## junction between BiSc0.25Al0.75O3 and NaSbO3, pseudomorphic on PrScO3(001)
an ML model of a dielectric-dependent hybrid + SOC results
remark: this method failed a lab check
valence band offset (BiAl0.75Sc0.25O3 relative to NaSbO3): 1.10 eV

## junction between β-Al1.25In0.5Ga0.25O3 and β-In0.5Al1.5O3, pseudomorphic on β-Al0.5Ga1.5O3(010)
an ML model of a dielectric-dependent hybrid + SOC results
remark: this method failed a lab check
valence band offset (β-Al1.25In0.5Ga0.25O3 relative to β-Al1.5In0.5O3): 0.11 eV

## junction between β-Ga2O3 and β-In0.5Al1.5O3, pseudomorphic on β-Al1.5Ga0.5O3(001)
an ML model of a dielectric-dependent hybrid + SOC results
remark: this method failed a lab check
valence band offset (β-Ga2O3 relative to β-Al1.5In0.5O3): 0.15 eV

## junction between β-Ga1.75In0.25O3 and β-Al0.25In0.5Ga1.25O3, pseudomorphic on β-Al1.25In0.25Ga0.5O3(001)
an ML model of a dielectric-dependent hybrid + SOC results
remark: this method failed a lab check
valence band offset (β-In0.25Ga1.75O3 relative to β-Al0.25In0.5Ga1.25O3): -0.20 eV